Values estimated by a neural network (not calculations)

Compound; Space group; Case; Method; Remark; Result
SrSe(100) (Fm3̄m)/CdZnTe₂(001) (P4̄m2) [zincblende (100)] heterojunction; -; -; ML-r2SCAN+rVV10 with HSE06 band edges; -; hole barrier from SrSe into CdZnTe₂ -1.03 eV
BaPt3Cu2; P6/mmm; (11-21) surface; ML-r²SCAN; -; surface energy σ 1.40 J/m2
O₃ReSr; C2/c; neutral vacant Sr site (VSr), strontium chemical potential at its upper limit; ML-r²SCAN; -; energy of formation 5.25 eV
Ba₂CuTe₃ (001) surface; Immm; -; ML-r²SCAN; -; E_vac − EF 4.23 eV
KInF3; C2/m; -; ML-HSE06; -; high-frequency dielectric constant 2.42
CaSr₄Zn (201) surface; P4/mmm; -; ML-r²SCAN; -; E_vac − EF 2.71 eV
BaAl2H8; R-3m; -; ML-r²SCAN; -; incompressibility 20.4 GPa
glassy Mg–Sb–Te–Se (17 at.% Mg, 11 at.% Sb, 48 at.% Te and 24 at.% Se); -; -; ML-r2SCAN with HSE06's shift; "a learned potential made the glass; this method failed a lab check"; predicted Tauc-plot optical bandgap 0.95 eV
Al₅B₃Ir₂Nb₂Pd₃; P2₁/m; interchange of one Al atom and one B atom, charge: 0; ML-r²SCAN; -; energy required to interchange two atoms on nearby lattice sites 1.96 eV
TaV2Ru3C6; Cc; -; ML-r²SCAN; -; intrinsic resistivity at 300 K 113 μΩ-cm
Al₂Pd₃Y; Imma; interchange of one Pd atom and one Y atom, charge: 0; ML-r²SCAN; -; energy required to interchange two atoms on nearby lattice sites 2.74 eV
glassy AlSiTaON (25 at.% Al, 12.1 at.% Si, 3.2 at.% Ta, 39.4 at.% O and 20.3 at.% N); -; -; ML-r²SCAN; a learned potential made the glass; predicted electronic band gap taking tail states into account 3.02 eV
CaZrGeO5; P-1; F on O's site, in the growth that favours it most; ML-r2SCAN with HSE06 band edges; further charges may be stable; defect formation energy at mid-gap 0.26 eV
F₉Mg₂Tl₃Zn; P3̄m1; -; ML-r²SCAN; -; me* 0.57 m₀
BiN₅₀Ta₂₉; Amm2; neutral vacant N site (VN), nitrogen chemical potential at its upper limit; ML-r²SCAN; -; energy of formation 0.12 eV
Be₂InPSe₂ (101̄0) surface; P6₃mc; -; ML-r²SCAN; -; IP 5.59 eV
diarsenic pentoxide; C2/m; -; ML-r2SCAN+D4; -; G 46.6 GPa
SbCr2Ir3; P42/mcm; -; ML-r²SCAN; -; heat of formation -0.15 eV atom⁻¹
AsCs₃Se₄; Pnma; -; ML-r²SCAN; -; Tr(κL)/3 of the isotopically pure material at 300 K (BTE, r2SCAN functional) 0.262 W/m·K
Cu₂SSe; P4̄m2; -; ML-r²SCAN; -; heat of formation -0.23 eV atom⁻¹
BaHgK₂Sb₂; Pmc2₁; neutral vacant K site (VK), potassium chemical potential at its upper limit; ML-r²SCAN; -; energy of formation 1.56 eV
Fm-3m SrF2(111) on Fm-3m Na2Se(110); -; -; ML-r2SCAN+rVV10; this method failed a lab check; work of separation (WoS) 0.47 J/m2
As₅CrHo₃Zr; Pbam; -; ML-r²SCAN; -; G 57 GPa
P₆S₁₈Zn₄; C2/m; substitutional I impurity at the S site (IS); ML-HSE06; further charges may be stable; charge-state transition level (1+/0) referenced to the VBM 1.58 eV